Machine-learning estimates, not calculations

{"compound": "Pm3̄m YMg(110) deposited on R3̄m KNdS₂(101̄4)", "method": "ML-predicted r2SCAN+rVV10", "remark": "this method failed a lab check: work of separation", "work of separation [J/m2]": 1}